crystal  space group  system  functional  formation energy E_f [eV]
MoReS3Cl  #2  neutral vacancy on the Re sublattice, Re-rich limit  ML-r2SCAN+rVV10  4.60
Al15TiW8O48  P312  neutral O vacancy, O-rich  ML-DFT (PBEsol)  5.18
silver indium chromium sulfide AgInCr4S8  #15  neutral vacancy on the In sublattice, In-rich limit  ML-r2SCAN+rVV10  3.74
barium iron oxide Ba2FeO3  #15  neutral vacancy on the Ba sublattice, Ba-rich limit  ML-r2SCAN+U  4.51
Be12Al6V8Cr5Mo3  #47  neutral vacancy on the Mo sublattice, Mo-rich limit  ML-r2SCAN meta-GGA  2.53
MnNi  Pm-3m  neutral Mn vacancy, Mn-rich  ML-r2SCAN meta-GGA  2.08
silver protactinium sulfide Ag7PaS6  #7  neutral vacancy on the Ag sublattice, Ag-rich limit  ML-r2SCAN meta-GGA  0.62
cerium hafnium zirconium nitride CeHfZr2N4  #160  neutral vacancy on the N sublattice, N-rich limit  ML-r2SCAN meta-GGA  3.76
lithium silver gallium selenide LiAgGa2Se4  #82  neutral vacancy on the Ag sublattice, Ag-rich limit  ML-r2SCAN+rVV10  1.00
BaCa2Pd2Pt7  R-3m  neutral Pt vacancy, Pt-rich  ML-r2SCAN meta-GGA  1.70
Ta3Zn2Ni intermetallic  #213  neutral vacancy on the Zn sublattice, Zn-rich limit  ML-r2SCAN meta-GGA  2.53
TiYTa2  R-3m  neutral Ta vacancy, Ta-rich  ML-r2SCAN meta-GGA  2.26